Estimates for ideal, clean interfaces

TiSi2(001) (Cmcm)/BaNiF6(10-10) (R-3m) was studied in ML-predicted r2SCAN+rVV10 (remark: this method failed a lab check: work of separation), where its work of separation equals 2 J/m².
R32 Ni3S2(10-11) on P63/mcm Sc5Ge3(10-10) was studied in ML-predicted r2SCAN+rVV10, where its work of separation equals 2.9 J/m².
Within ML-predicted r2SCAN+rVV10, YPt2(110) (Fd-3m)/Mo2B(101) (I4/mcm) is found to have a work of separation of 4.6 J/m².
Within ML-predicted r2SCAN+rVV10, Nb6C5(11-1) (C2/m)/IrGe(001) (Pnma) is found to have a work of separation of 3.5 J/m².
RuO2(100) (P42/mnm)/IrO2(101) (P42/mnm) was studied in ML-predicted r2SCAN+rVV10, where its work of separation equals 3.1 J/m².
Within ML-predicted r2SCAN+rVV10, SrNb2O6(010) (P21/c)/BaB2Se6(001) (Cmce) is found to have a work of separation of 0.4 J/m².
Y2O3(110) (Ia-3)/Sr2B2O5(001) (P21/c) was studied in ML-predicted r2SCAN+rVV10, where its work of separation equals 2 J/m².
Within ML-predicted r2SCAN+rVV10, Tc(0001) (P63/mmc)/SbI3(01-12) (R-3) (remark: this method failed a lab check: work of separation) is found to have a work of separation of 2 J/m².